* SrYF5 (C2/c), rhodium on the yttrium site (RhY), growth conditions most conducive to defect formation: ML-r²SCAN with HSE06 band edges (remark: further charges may be stable) formation energy with the Fermi level at midgap 0.77 eV
* AgVWO6 (P-1), carbon in an interstitial position (C_{i}): an ML model of the study of a defect (r²SCAN, against HSE06's band edges) (remark: further charges may be stable) defect formation energy for a midgap Fermi level, minimized over the allowed atomic chemical potentials 3.61 eV
* Cs2Zn3S4 (Ibam), chlorine on the sulfur site (ClS): an ML model of the study of a defect (r²SCAN, against HSE06's band edges) (remark: further charges may be stable) defect formation energy for a midgap Fermi level, minimized over the allowed atomic chemical potentials 0.67 eV
* Ag2BeSiSe4 (I-42m), vacant beryllium site (VBe), growth conditions most conducive to defect formation: ML-r²SCAN with HSE06 band edges (remark: further charges may be stable) formation energy with the Fermi level at midgap -0.14 eV